Calculated results with some random noise added

4H-SiC (P63mc), C on Si's site next to a vacancy of Si | approximate DFT-HSE06 (remark: C_Si–v_Si can rearrange into a lower defect) | (2-/3-) thermodynamic transition level above the valence band edge: 2.43 eV